Surrogate-model predictions

## MgO, B(Mg)–Li(i) pair
ML-HSE06 hybrid DFT results
binding energy (positive if they attract) (between neutral defects): 1.94 eV

## ferroelectric orthorhombic HfO2, I(O)–H(i) pair
estimated HSE06 hybrid DFT results
binding energy (positive if they attract) (I_O(+3) + H_i(+1) → I_O–H_i(+4)): -0.19 eV

## zinc-blende BN, Ga(B)–Mn(B) pair
estimated HSE06 hybrid DFT results
remark: shallow levels aren't counted
transition level below conduction band (+2/+1): 5.06 eV

## hexagonal La2O3, C(O)–Li(i) pair
surrogate HSE06 hybrid DFT results
remark: shallow levels aren't counted
transition level above valence band (+5/+3): 2.79 eV

## 2H-MoS2 [P6_3/mmc], Li(Mo)–Cu(i) pair
estimated HSE06 hybrid DFT results
binding energy (positive if they attract) (Li_Mo(-2) + Cu_i(+1) → Li_Mo–Cu_i(-1)): 1.59 eV

## bixbyite In2O3, As(In)–F(i) pair
surrogate HSE06 hybrid DFT results
binding energy (positive if they attract) (As_In(0) + F_i(-1) → As_In–F_i(-1)): 0.44 eV

## wurtzite GaN [P63mc], Si on Ga's site next to a vacancy of Ga
ML-estimated HSE06 hybrid DFT results
remark: shallow levels aren't counted
transition level above valence band (-1/-2): 1.88 eV

## 4H-SiC [P6_3mc], Ag(Si)–S(C) pair
ML-estimated HSE06 hybrid DFT results
remark: shallow levels aren't counted
transition level above valence band (+1/0): 0.72 eV